| Formula | Symmetry | Method | Result |
|---|---|---|---|
| film of orthorhombic PbO(100) on cubic BaO(100) | - | ML-r2SCAN+rVV10 with HSE06 band edges | CBM of PbO relative to BaO -1.14 eV |
| BaZnGe | Pnma, No. 62 | ML-r2SCAN meta-GGA | imaginary dielectric function ε<sub>2</sub>(633 nm) 15.7 |
| Gd<sub>2</sub>IrHg | P4/mmm, No. 123 | ML-r2SCAN+rVV10 | absorptive part of the interband relative permittivity at 1 eV 30.8 |
| RbMg<sub>4</sub>Mn<sub>6</sub>O<sub>15</sub> | Im-3m, No. 229 | ML-r2SCAN meta-GGA | width of the magnon spectrum 161 meV |